Estimates, from a fitted model

# ML-estimated bandgap [eV]; ML-estimated modulus of compression [GPa]; ML-estimated linear expansion coefficient [10⁻⁶ K⁻¹]; ML-estimated atomic volume [Å³]
Zn7Sr6Te5Se2S18 | 2.2 42.4 15 24.4
GeTa2O6 | 2.9 142 5.2 12.34
HgCe2S4 | 1.9 66 11 25.0
NaAl0.77In0.23Te2 | 2.0 22.9 24 29.6
PdTl4P2S8 | 1.9 21.5 22 25.8
Ti2MgBaO6 (C2/c) | 3.5 122 9 12.00
Cu6GeMoSe8 | 1.1 56 10 21.3
Sn4In6Gd6S17 | 1.5 55 13 23.9
BaNa2SnS3.85Te0.15 | 2.9 29.6 20 26.2
AsPS3 | 2.6 12.2 26 24.4
Ti0.94Sn0.06O2 (P42/mnm) | 3.2 214 7.9 10.53
ScClO (Cmce) | 5.7 43.7 12 18.14
Si0.56Sn0.44As | 0.72 52 11 22.8
RbMg0.9Zn0.1Cl3 | 7.7 28.6 30 25.4
Ho3GaCoS6.8Se0.2 | 1.6 73 11 20.2
AgAl0.21Ga0.79O2 | 2.6 167 7.6 12.07
Na2SrGeSe0.02S3.98 | 3.8 34.2 22 23.1
AuCsBr4 | 1.9 10.7 38 35.5
Al6Ca13N12H8 | 3.1 85 11 13.38
NaNO2.92S0.08 | 4.2 24.0 38 12.84
Y0.94La0.06SiTe3 | 1.1 27.5 13 32.0
Hg0.85Zn0.15O | 2.1 57 14 15.48
Cs3Ce0.3Nd0.7Cl6 | 3.8 15.6 28 39.7
Cu3MnLa4N12 | 0.8 116 13 13.19
LiZn2Te4Al | 2.6 40.3 9 28.6
Sc6Re0.9Sb0.1O12 | 2.2 179 8 11.45
Ti0.005Fe1.995O3 (C2/m) | 2.1 211 10 10.17
NbLuCa2O6 | 4.0 150 10 12.78
TlBi0.7As0.3O2 | 2.3 29.6 18 19.50
Nd(CuS)3 | 1.7 76 14 18.01
CdBBrO2 | 4.2 64 14 15.28
RbTb9Cd4Se18 | 1.9 56 9 28.3